Machine-learning estimates, not calculations

a film of Mo3Si (100) on Zr2InN (10-10) was studied in ML-r2SCAN+rVV10, where its work of separation equals 2.58 J/m².
Within ML-r2SCAN+rVV10, a film of Pt2B (0001) on Ti8C5 (0001) is found to have a work of separation of 6.02 J/m².
Within ML-r2SCAN+rVV10, a film of RuSi (110) on BP (110) is found to have a work of separation of 2.63 J/m².
I4/m Ba2CaWO6(110) on Im-3 IrP3(100) was studied in ML-r2SCAN+rVV10, where its work of separation equals 1.38 J/m².